Estimates, from a fitted model

Columns: ML-estimated lattice thermal conductivity [W/(m K)]; ML-estimated rigidity modulus [gigapascals]; ML-estimated formation enthalpy [eV/at.]
Cs2MgGe3O8: 1.53 28 -2.2
Se3SiSn: 1.06 14 -0.50
Co0.94Fe0.06PdSb6: 2.13 39 -0.20
NdSb0.3Te1.7: 1.27 29 -1.4
CsBiTe2: 0.70 14 -0.63
MgNiP: 4.53 58 -0.69
BaIr2IO5: 3.86 34 -1.4
FeCuP: 5.3 69 -0.33
CdCu2Se2: 1.09 21 -0.39
CdCu2TeSe4: 1.72 19 -0.29
YZn2Sn2: 3.07 28 -0.43
In8Te3: 0.93 15 -0.21
Sr0.392Ca0.588Fe4Sb12.08: 1.53 51 -0.19
Sn2Te0.8Se0.2S: 0.59 17 -0.41
Ba0.0564Yb0.8836Fe4Sb12.07: 1.23 53 -0.19
AlInSe3: 2.01 17 -0.9